Approximate values: calculated results with some random noise added.

The approximate r2SCAN+rVV10 with HSE06 band edges value of the VBO (MoS2 − La2Pd2O5) for MoS2(0001) (R3m) grown on La2Pd2O5(110) (P42/m) is about 0.27 eV.
Note on AlGaAs2(100) (P-4m2) [zincblende (110)] grown on SrHfO3(001) (Pnma): VBO (AlGaAs2 − SrHfO3) with approximate r2SCAN+rVV10 with HSE06 band edges is about 3.7 eV.
The approximate r2SCAN+rVV10 with HSE06 band edges prediction for the VBO (As2Se3 − NdPdBi) of As2Se3(010) (P21/c) grown on NdPdBi(110) (F-43m) (remark: 4f levels left out) is about -0.85 eV.
Q: What is the approximate r2SCAN+rVV10 with HSE06 band edges VBO (MoSe2 − Ge4As2Te7) for MoSe2(0001) (P63/mmc) grown on Ge4As2Te7(0001) (R-3m)? A: about -0.37 eV.
The entry for Pmc21 InGaN2(100) [wurtzite (11-20)] on Imma Zn2SnO4(101) [spinel (111)] records the approximate r2SCAN+rVV10 with HSE06 band edges VBO (InGaN2 − Zn2SnO4) as 1.61 eV.
The VBO (MgAl2O4 − ScAl3N4) obtained with approximate r2SCAN+rVV10 with HSE06 band edges for MgAl2O4(111) (Fd-3m) grown on ScAl3N4(010) (Cm) [wurtzite (11-20)] is about -1.2 eV.
The predicted VBO (HfO2 − Ta2O5) for Pca21 HfO2(210) on C2/c Ta2O5(100), using approximate r2SCAN+rVV10 with HSE06 band edges, is 0.96 eV.
In the case of RbSmS2(10-14) (R-3m) grown on Te(10-10) (P3121) (remark: 4f levels left out), the VBO (RbSmS2 − Te) from approximate r2SCAN+rVV10 with HSE06 band edges is about -0.8 eV.
Note that the approximate r2SCAN+rVV10 with HSE06 band edges VBO (ZnS − KAs) for F-43m ZnS(110) on P212121 KAs(001) is -2.88 eV.
The approximate r2SCAN+rVV10 with HSE06 band edges VBO (B6As − RbI) for B6As(10-11) (R-3m) grown on RbI(100) (Fm-3m) is about 1.52 eV.
For a system consisting of BiF3(101) (Pnma) grown on MnTe(0001) (P63/mmc), the approximate r2SCAN+rVV10 with HSE06 band edges VBO (BiF3 − MnTe) is -4.65 eV.
